Within ML-r²SCAN+rVV10, Y5Si2Bi2 (space group Cmce) is found to have an energy of formation of -0.98 eV/atom.
Within ML-r²SCAN+rVV10, SnIn$_8$CaTe$_7$S$_7$ (space group R$\bar{3}$m) is found to have a shear modulus of 14.1 GPa.
Within ML-r²SCAN+rVV10 with HSE06 band edges, Hf(0001) on a Li$_2$PdO$_2$(001) substrate (remark: this method failed a lab check) is found to have an electron barrier of 1.07 eV.
Within ML-r²SCAN+U, Dy$_2$MgSi$_4$SnO$_{13}$ (space group I$\bar{4}$2m) is found to have a hole mass of 6.8 m_e.
Within ML-r2SCAN meta-GGA, the S impurity in Au at T = 650 K is found to have a free energy of segregation to grain boundaries of -0.66 eV.
ordered CaYMg$_{0.5}$Hg$_{0.5}$CuTe$_4$ (space group Pnma) was studied in ML-r²SCAN+rVV10, where its hole mass equals 0.65 m_e.
LuRh$_2$(100) on an YTaO$_4$(001) substrate was studied in ML-r²SCAN+rVV10 with HSE06 band edges (remark: this method failed a lab check), where its electron barrier equals 1.44 eV.
non-crystalline Ta$_{0.35}$Sr$_{0.33}$Si$_{0.32}$O$_{0.98}$N$_{0.58}$ was studied in ML-r2SCAN meta-GGA (remark: a learned potential made the glass), where its predicted gap with tail states equals 2.79 eV.
Cu(001) in contact with MoB(112) was studied in ML-r²SCAN+rVV10 (remark: this method failed a lab check), where its work of separation equals 3.60 J/m².
Cs3KW2O8 (space group P-3m1) was studied in ML-r2SCAN meta-GGA (remark: without LO-TO splitting), where its top optical phonon equals 958 cm-1.
an InGaSb$_2$(100) [zincblende (110)]/W$_2$C(010) stack was studied in ML-r²SCAN+rVV10 (remark: this method failed a lab check), where its work of separation equals 2.45 J/m².
ZrScPS$_6$ (space group C2/c) was studied in ML-r²SCAN+rVV10, where its shear modulus equals 14.6 GPa.